Surrogate-model predictions for possibly hypothetical materials.

According to ML-r2SCAN+rVV10, amorphous 65ZrO2-22.7La2O3-12.3HfO2 (mol%) (remark: a learned potential made the glass) has a mass density ρm of 6.16 g/cm3.
According to ML-r2SCAN+rVV10, amorphous Ga11Ge9Se80 (remark: a learned potential made the glass) has a mass density ρm of 4.33 g/cm3.
According to ML-r2SCAN+rVV10, amorphous Ga18Si12Te70 (remark: a learned potential made the glass) has a mass density ρm of 5.03 g/cm3.
According to ML-r2SCAN+rVV10, amorphous Ge20As31Te27S22 (remark: a learned potential made the glass) has a mass density ρm of 4.50 g/cm3.